None of the values below was calculated or measured; each is a machine-learned estimate of what the named method would yield. Some random noise has been added.

For the 1NN complex of one P atom in place of a host O atom with an extra S atom between lattice sites in hafnon, HfSiO4, we find the estimated HSE06 association energy (energy released on pairing, with all species neutral) to be 2.99 eV.
Estimated binding energy (drop in energy from two distant neutral defects to one neutral pair) for the Pt_W substitutional defect immediately neighbouring the W monovacancy in bulk 2H-WSe2 (estimated HSE06): 0.5 eV.
For reference, the estimated HSE06 pair dissociation energy (energy needed to split the neutral pair into isolated neutral defects) for SiGe (F-43m) containing a single vanadium interstitial and substitutional H on the Ge site as nearest neighbours is 3.07 eV.
In this work, the pair stabilization energy (energy saved by combining two neutral defects into a neutral complex) for Na on the Zn sublattice and an extra Pt atom between lattice sites side by side in zinc-blende ZnS at the estimated HSE06 level is 2.9 eV.
For a system consisting of an interface between RhSi and Si(001) containing a single Se atom replacing Si (remark: an idealized interface), the estimated r2SCAN segregation energy is -2.04 eV.
This section concerns a single Hf interstitial bound to the dopant-decorated vacancy TeV in germanium, whose interstitial trapping energy (energy before capture minus energy after, neutral charge states throughout) in estimated HSE06 is 3.3 eV.
Here the dopant segregation energy (positive if the dopant prefers the semiconductor interior to every interface site) for the amorphous Sc0.9Al0.1O1.5/Si(001) heterointerface hosting S at an interstitial site (remark: an idealized interface; a learned potential made the glass) is given by estimated r2SCAN as -1.97 eV.
Based on estimated r2SCAN, the dopant segregation energy (best interface site relative to the semiconductor interior, negative if the interface is preferred) for interstitial Cr in the interfacial region of In (body-centred tetragonal)/Si(111) (remark: an idealized interface) is estimated at -0.76 eV.
The entry for the Au(001)-on-TiSi(110) (FeB structure) interface carrying O at 0.62 monolayer coverage (remark: this method has passed no lab check, and failed one on pairs that react) records the estimated r2SCAN+rVV10 film-substrate work of separation (including relaxation, with the impurity remaining on the surface where it is more stable) as about 1.7 J/m2.
This section concerns the C_Ti substitutional defect next to vanadium at an interstitial site in tetragonal SrTiO3 (remark: all defects neutral), whose pairwise binding energy in estimated HSE06 is about 3.54 eV.
With estimated r2SCAN+rVV10, the relaxed separation work (lower of the values for leaving the impurity on the film or on the substrate) for the Ni(111)/AlF3(11-20) (rhombohedral trifluoride structure) boundary decorated with 1.3e15 S atoms per square centimetre (remark: this method failed a lab check: a work of adhesion's change between two substrates) is 0.35 J/m2.
The entry for a single Bi atom replacing Si at the Si(001) face beneath a layer of Sn (remark: an idealized interface) records the estimated r2SCAN energy of segregation (dopant at the optimal interface site minus dopant in the semiconductor) as -1.6 eV.
